Within ML-HSE06, a-Te$_{43}$Sb$_{39}$Mg$_{18}$ (remark: a learned potential made the glass) is found to have an estimated bandgap energy with band tails omitted of 1.5 eV.
A neutral oxygen vacancy in Y$_3$SiO$_7$ (P-1) (O-rich) was studied in ML-r2SCAN, where its E$_f$ equals 0.0 eV.
Within ML-r2SCAN with HSE06 band edges, neodymium replacing calcium in double perovskite calcium orthotellurate (in the growth that favours it most) (remark: further charges may be stable) is found to have a defect formation energy at mid-gap of -0.1 eV.
Within ML-r2SCAN+rVV10 with HSE06 band edges, P4$_2$/mnm zinc fluoride (100) with a F-43m gallium antimonide (110) overlayer is found to have a valence band offset (film relative to the substrate) of 5.1 eV.
Within ML-r2SCAN, a-SiO$_2$-Sc$_2$O$_3$-SrO (molar ratio 83.7:8.7:7.6) (remark: a learned potential made the glass) is found to have a formation energy of -3.1 eV/atom.
Within ML-HSE06, a MoV$_2$SnSrO$_{11}$(33-1) slab (Cc) (from the bulk band edges) is found to have a VBM depth below vacuum of 9.2 eV.
Within ML-r2SCAN, crystalline TcTiC$_2$ deposited on alumina, interfacial oxygen 4.5 nm⁻² (remark: a learned potential made the glass; this method failed a lab check) is found to have an EWF of 4.2 eV.
TaInCaO$_5$ (C2/c) was studied in ML-r2SCAN, where its electron effective mass equals 0.5 m₀.
Within ML-DD-RSH-CAM, a niobium-on-tin antisite in Nb$_2$SnZnO$_8$ (P2) (remark: further charges may be stable) is found to have a (1−/0) thermodynamic transition level above the valence band edge of 5.0 eV.
Within ML-r2SCAN+rVV10, a CuY$_2$LiSe$_4$(021) slab (Pmc2$_1$) (from the bulk band edges) is found to have a VBM depth below vacuum of 5.2 eV.
Within ML-HSEsol, Ca$_3$SbAs (Pmmn) is found to have a high-frequency dielectric constant of 8.
Within ML-r2SCAN+U, Fe$_2$MgBa$_3$O$_9$ (P-3m1) is found to have an E$_f$ of -2.2 eV/atom.